{"compound": "amorphous Ni74Ba26 oxide", "method": "ML-r2SCAN+rVV10", "remark": "a learned potential made the glass", "density (d) [g/cm³]": 5.65}
{"compound": "amorphous (HfO2)0.582(Al2O3)0.099(SrO)0.187(BaO)0.132", "method": "ML-r2SCAN+rVV10", "remark": "a learned potential made the glass", "density (d) [g/cm³]": 6.93}
{"compound": "amorphous (Y2O3)0.266(WO3)0.468(TiO2)0.266", "method": "ML-r2SCAN+rVV10", "remark": "a learned potential made the glass", "density (d) [g/cm³]": 5.62}
{"compound": "amorphous Ni62Si38 oxynitride with 11% N", "method": "ML-r2SCAN+rVV10", "remark": "a learned potential made the glass", "density (d) [g/cm³]": 3.96}
{"compound": "amorphous Ga20Ge25Si12Se43 (at.%)", "method": "ML-r2SCAN+rVV10", "remark": "a learned potential made the glass", "density (d) [g/cm³]": 4.59}
{"compound": "W66Al34 glass (at.%)", "method": "ML-r²SCAN", "remark": "a learned potential made the glass", "density (d) [g/cm³]": 13.78}
{"compound": "amorphous Al90Hf10 oxide", "method": "ML-r2SCAN+rVV10", "remark": "a learned potential made the glass", "density (d) [g/cm³]": 4.03}
{"compound": "amorphous Sn0.53Si0.47O1.263N0.491", "method": "ML-r2SCAN+rVV10", "remark": "a learned potential made the glass", "density (d) [g/cm³]": 4.79}
{"compound": "amorphous Hf86Sn5Zr5Al4 oxide", "method": "ML-r2SCAN+rVV10", "remark": "a learned potential made the glass", "density (d) [g/cm³]": 9.00}
{"compound": "amorphous (K2O)0.653(BaO)0.347", "method": "ML-r2SCAN+rVV10", "remark": "a learned potential made the glass", "density (d) [g/cm³]": 3.71}
{"compound": "amorphous (HfO2)0.68(CaO)0.17(WO3)0.15", "method": "ML-r2SCAN+rVV10", "remark": "a learned potential made the glass", "density (d) [g/cm³]": 7.85}
{"compound": "amorphous B60Ti29Ta11 oxide", "method": "ML-r2SCAN+rVV10", "remark": "a learned potential made the glass", "density (d) [g/cm³]": 3.36}
{"compound": "amorphous Sb40Te40S20", "method": "ML-r2SCAN+rVV10", "remark": "a learned potential made the glass", "density (d) [g/cm³]": 5.36}
{"compound": "amorphous Hf0.76Ti0.15Ta0.09O0.959N0.724", "method": "ML-r2SCAN+rVV10", "remark": "a learned potential made the glass", "density (d) [g/cm³]": 9.19}
{"compound": "amorphous Ga10Te38Se52 (at.%)", "method": "ML-r2SCAN+rVV10", "remark": "a learned potential made the glass", "density (d) [g/cm³]": 5.04}
{"compound": "amorphous (Al2O3)0.351(TiO2)0.554(SrO)0.095", "method": "ML-r2SCAN+rVV10", "remark": "a learned potential made the glass", "density (d) [g/cm³]": 3.61}
{"compound": "amorphous Si52Ti25Ag12Al11 oxide", "method": "ML-r2SCAN+rVV10", "remark": "a learned potential made the glass", "density (d) [g/cm³]": 3.08}
{"compound": "amorphous Fe21Ge35S44 (at.%)", "method": "ML-r2SCAN+rVV10", "remark": "a learned potential made the glass", "density (d) [g/cm³]": 4.09}
{"compound": "amorphous Ta0.66Al0.18Lu0.1Hf0.06O1.284N0.604", "method": "ML-r2SCAN+rVV10", "remark": "a learned potential made the glass", "density (d) [g/cm³]": 8.22}
{"compound": "amorphous Hf17Ge5As46Se32 (at.%)", "method": "ML-r2SCAN+rVV10", "remark": "a learned potential made the glass", "density (d) [g/cm³]": 6.10}
{"compound": "amorphous Al0.45Si0.37La0.18O0.674N0.674", "method": "ML-r2SCAN+rVV10", "remark": "a learned potential made the glass", "density (d) [g/cm³]": 3.85}
{"compound": "amorphous Ti0.59Ta0.41O1.743N0.308", "method": "ML-r2SCAN+rVV10", "remark": "a learned potential made the glass", "density (d) [g/cm³]": 6.04}
{"compound": "amorphous Hf82Ti13Zr5 oxide", "method": "ML-r2SCAN+rVV10", "remark": "a learned potential made the glass", "density (d) [g/cm³]": 8.67}
{"compound": "amorphous Ga9Sb49Te42 (at.%)", "method": "ML-r2SCAN+rVV10", "remark": "a learned potential made the glass", "density (d) [g/cm³]": 5.88}
{"compound": "amorphous Al84Ti16 oxynitride with 17% N", "method": "ML-r2SCAN+rVV10", "remark": "a learned potential made the glass", "density (d) [g/cm³]": 3.30}
{"compound": "amorphous Ge42Te27Se31", "method": "ML-r2SCAN+rVV10", "remark": "a learned potential made the glass", "density (d) [g/cm³]": 4.99}
{"compound": "amorphous Si0.91Zr0.09O0.633N0.911", "method": "ML-r2SCAN+rVV10", "remark": "a learned potential made the glass", "density (d) [g/cm³]": 3.08}
{"compound": "amorphous (La2O3)0.681(ZrO2)0.319", "method": "ML-r2SCAN+rVV10", "remark": "a learned potential made the glass", "density (d) [g/cm³]": 6.10}
{"compound": "amorphous Ga10Ge32Si36Te22 (at.%)", "method": "ML-r2SCAN+rVV10", "remark": "a learned potential made the glass", "density (d) [g/cm³]": 4.60}
{"compound": "amorphous (TiO2)0.462(Ta2O5)0.208(La2O3)0.169(Nb2O5)0.162", "method": "ML-r2SCAN+rVV10", "remark": "a learned potential made the glass", "density (d) [g/cm³]": 5.82}
{"compound": "amorphous Nb64Si36 oxynitride with 49% N", "method": "ML-r2SCAN+rVV10", "remark": "a learned potential made the glass", "density (d) [g/cm³]": 4.43}
{"compound": "amorphous Si0.9Al0.1O1.016N0.623", "method": "ML-r2SCAN+rVV10", "remark": "a learned potential made the glass", "density (d) [g/cm³]": 2.67}